Neural-network predictions for known or invented materials.

MgY2La2 [C2/m]
functional: ML-r2SCAN meta-GGA
free-carrier plasma frequency: 2.0 eV

film of BeTe(100) on CoPt(100)
functional: ML-r2SCAN+rVV10
remark: this method failed a lab check
work of separation: 2.7 J m-2

Cs15Rb5Ni2Te5Pt3 [Amm2]
functional: ML-HSE06 hybrid DFT
estimated bandgap: 1.3 eV

Fe4Bi4Mo3W3O30 [Ima2]
functional: ML-HSE06 hybrid DFT
optical permittivity ε_opt: 4.6

LaRu2 on ZnO(000-1)
functional: ML-r2SCAN with HSE06 band edges
remark: this method failed a lab check
barrier height Φ_Bn: 0.1 eV

amorphous Si62B31N7 at 2.613 g/cm³
functional: ML-r2SCAN+rVV10
remark: a learned potential made the glass
formation energy per atom (E_form): 0.2 eV/atom

AlZn2Co2 [I4/mmm]
functional: ML-r2SCAN meta-GGA
intrinsic resistivity at 300 K: 8 μΩ-cm

F-43m AlP(110) on Pnma Ca2Si(100)
functional: ML-r2SCAN+rVV10
remark: this method failed a lab check
work of separation: 1.2 J m-2

1L-PdSe2/Re(0001)
functional: ML-r2SCAN+rVV10
unrelaxed work of adhesion: 4.0 J m-2

AlLaCaSi(001) [Amm2]
functional: ML-r2SCAN meta-GGA
γ_surf: 0.6 J m-2

Ca4Al6O13(100)/Sb2S3(100) heterostructure
functional: ML-r2SCAN+rVV10 with HSE06 band edges
valence band offset E_v(Ca4Al6O13) − E_v(Sb2S3): -1.6 eV

AuSm3O6(101) [P-1]
functional: ML-r2SCAN meta-GGA
remark: 4f levels left out
ionization potential (IP): 5.9 eV